Machine-learning estimates, not calculations

We ran ML-r²SCAN+rVV10 on K(110) on ReB2(10−10) (rhenium diboride structure) (remark: this method has passed no lab check, and failed one on pairs that react) and found that its ideal work of separation (W_sep) is 1.58 J/m².
We ran ML-r²SCAN+rVV10 on Fm-3m GeTe(111) on R-3m NaRhO2(10-14) and found that its separation work is 1.08 J/m².
When I4/mcm Ta2Si(101) on P42/n Nb3Si(100) is calculated with ML-r²SCAN+rVV10, the separation work is 4.11 J/m².
When CoPt(001) on top of ZrIr₃(111) is calculated with ML-r²SCAN+rVV10, the separation work is 4.67 J/m².
We ran ML-r²SCAN+rVV10 on K₂Pt(110) on top of cubic CuI(110) and found that its separation work is 0.67 J/m².
We ran ML-r²SCAN+rVV10 on Fm-3m ErAs(100) on P63/mmc Cd(10-11) and found that its separation work is 1.07 J/m².
When Fm-3m TaN(100) on Pm-3m ZrRu(110) is calculated with ML-r²SCAN+rVV10, the separation work is 3.57 J/m².
When CoPt(100) on top of Pd₃S(110) is calculated with ML-r²SCAN+rVV10, the separation work is 3.76 J/m².
We ran ML-r²SCAN+rVV10 on P42/mnm MgF2(100) on Pnma SnSe(100) and found that its separation work is 0.24 J/m².
When Fm-3m Pt(111) on C2/m In2Si2O7(010) is calculated with ML-r²SCAN+rVV10 (remark: this method failed a lab check: work of separation), the separation work is 1.62 J/m².
We ran ML-r²SCAN+rVV10 on LaSb₅O₁₂(101̄4) on top of CsBr(110) and found that its separation work is 0.46 J/m².
When Cr(110) on top of AlInP₂(100) [zincblende (110)] is calculated with ML-r²SCAN+rVV10 (remark: this method failed a lab check: work of separation), the separation work is 2.65 J/m².
When Imm2 Cu2SnTe3(010) on I4/mcm Ta5Si3(110) is calculated with ML-r²SCAN+rVV10, the separation work is 2.58 J/m².
When ZrIr₃(100) on top of Bi₂O₂Se(112) is calculated with ML-r²SCAN+rVV10 (remark: this method failed a lab check: work of separation), the separation work is 2.43 J/m².
We ran ML-r²SCAN+rVV10 on P4/mmm SrNb4O6(001) on Fm-3m CaTe(100) (remark: this method failed a lab check: work of separation) and found that its separation work is 0.69 J/m².
We ran ML-r²SCAN+rVV10 on Nb₃Te(110) on top of HfSi₂(010) and found that its separation work is 4.73 J/m².